Formula	Symmetry	Method	Result
Co3BaSi2	P63/mmc	ML-r2SCAN	width of the hyperbolic frequency range 0.006 eV
C12H12CaAs2O8	P21/c	ML-r2SCAN+rVV10	estimated logarithmic volume derivative of the minimum direct bandgap 1.60 eV
Zn4CaRb3O14	P-1	ML-r2SCAN+U shifted to the HSE06 gap	ideal solar cell efficiency for a 0.5 μm thick absorber with direct absorption only 3.2 %
Pt3Pd2Ca	P6/mmm	ML-r2SCAN	E_coh (SOC) 4.85 eV atom⁻¹